Within ML-r2SCAN, triclinic CoFe4Ti3Hf16P8 [P-1, triclinic] (remark: without LO-TO splitting) is found to have a highest zone-center phonon of 372 cm-1. a CaSn3/BeTe(001) stack was studied in ML-r2SCAN with HSE06 band edges (remark: this method failed a lab check), where its electron barrier equals 1.4 eV. 1L-Bi2Te3 in contact with Co(10-10) was studied in ML-r2SCAN+rVV10 with HSE06 band edges (remark: this method failed a lab check), where its electron barrier equals -0.7 eV. Within ML-r2SCAN, TaZr2Fe2Mg2As4 [Pm] is found to have a predicted band gap of 0.0 eV. The (102) face of orthorhombic Rh2SrSi2 [Fddd, orthorhombic] was studied in ML-r2SCAN, where its work function equals 3.8 eV. zirconium-tungsten metallic glass (73 at.% Zr and 27 at.% W, density 2.712 g/cm³) was studied in ML-r2SCAN+rVV10 (remark: a learned potential made the glass), where its Young's modulus equals 106 GPa. Within ML-HSE06, monoclinic Mn2HgTe4 [C2/m, monoclinic] is found to have a predicted band gap of 0.0 eV. Within ML-r2SCAN+rVV10 with HSE06 band edges, trigonal Sc2C(0001) on top of 4H SiC(10-10) (remark: this method failed a lab check) is found to have an electron barrier of 1.8 eV. Within ML-r2SCAN+rVV10, bilayer LaCl3 (remark: this method failed a lab check) is found to have a work of separation of 0.31 J/m². amorphous As oxynitride with 37% N was studied in an ML model of a learned potential, where its density equals 4.0 g/cm³. Within ML-r2SCAN+rVV10, monoclinic Sn2NpNa3Se6 [C2/m, monoclinic] is found to have a plasma frequency of 1.4 eV. Ge on the N site (GeN) in triclinic WBaON2 [P1, triclinic] was studied in ML-r2SCAN with HSE06 band edges (remark: further charges may be stable), where its transition level above valence band (0/-1) equals 1.1 eV. Within ML-r2SCAN+rVV10, the (100) face of monoclinic NbFeTe3 [P21/m, monoclinic] is found to have a work function of 4.8 eV. a-Y27.4Si6.8Sr5.6O60.2 was studied in ML-r2SCAN (remark: a learned potential made the glass), where its formation energy equals -3.5 eV/atom. P vacancy (V_P) diffusion in orthorhombic Lu2H3P3O9 [Pnma, orthorhombic] (ion charge: 2, path: the easiest) was studied in ML-HSE06 on a learned potential's paths, where its migration barrier equals 1.7 eV. Within ML-r2SCAN, the (10-11) face of trigonal Co3Si4Ni3Ru2 [P-31m, trigonal] is found to have a work function of 4.7 eV. the cubic SrF2(111)/rhombohedral ZnPdF6(01-12) heterojunction was studied in ML-r2SCAN+rVV10 with HSE06 band edges, where its valence offset (film less substrate) equals 1.1 eV. orthorhombic Fe11TiDy [Imm2, orthorhombic] was studied in ML-r2SCAN, where its plasma frequency equals 3.1 eV. Within ML-r2SCAN+rVV10 with HSE06 band edges, cubic TbMg(100) on top of tetragonal HfO2(001) (remark: this method failed a lab check; 4f levels left out) is found to have an electron barrier of 1.3 eV. monoclinic BiCdNaRbICl8 [P21/c, monoclinic] was studied in ML-r2SCAN+rVV10 (remark: without LO-TO splitting), where its highest zone-center phonon equals 288 cm-1. Within ML-r2SCAN+rVV10 with HSE06 band edges, cubic Pd(100) on top of orthorhombic InPO4(011) (remark: this method failed a lab check) is found to have an electron barrier of 1.7 eV. the interface between Ni(001) and IrO2(101) was studied in ML-r2SCAN+rVV10 (remark: this method failed a lab check), where its work of separation equals 3.4 J/m². Cs2NaPuBr6 [Fm-3m] was studied in ML-r2SCAN+rVV10, where its electron effective mass equals 21 m_e. The (01-18) face of rhombohedral Ta3ScN4 [R-3m, rhombohedral] was studied in ML-RPBE, where its adsorption energy of N by RPBE equals -0.3 eV. orthorhombic Ga2FeCa6 [Immm, orthorhombic] was studied in ML-r2SCAN, where its predicted band gap equals 0.0 eV. rhombohedral Fe31O48 [R3, rhombohedral] was studied in ML-r2SCAN+U, where its formation energy equals -1.6 eV/atom. Within ML-RPBE, the (312) surface of Pd5Al7 [C2/m] is found to have an adsorption energy of O by RPBE of -1.2 eV. Within ML-r2SCAN, CdMgO2 [P4/nmm] is found to have a predicted band gap of 1.3 eV. Within ML-HSE06, tetragonal LaBa2KF8 [I4/mmm, tetragonal] is found to have a predicted band gap of 8.9 eV. a stack of two PdNiSe4 monolayers was studied in ML-r2SCAN+rVV10 (remark: this method failed a lab check), where its work of separation equals 0.52 J/m². Within ML-r2SCAN, monoclinic Ir8Sn2Ag7Cd3Sr4 [P2/c, monoclinic] is found to have a plasma frequency of 2.6 eV. an In0.375Al0.625P0.9375Sb0.0625/InAs1−xPx (x = 0.875) heterostructure, coherently strained to (001)-oriented InAs0.25P0.75 was studied in ML-HSE06+SOC (remark: this method failed a lab check), where its electron barrier from the first layer into the second equals -0.3 eV.